Rough figures, taken from calculations and perturbed at random

At the approximate HSE level, platinum on a lattice site paired with bismuth on a lattice site in c-Si shows a binding energy of the complex (energy released on pairing) for neutral pair from neutral constituents of 0.77 eV.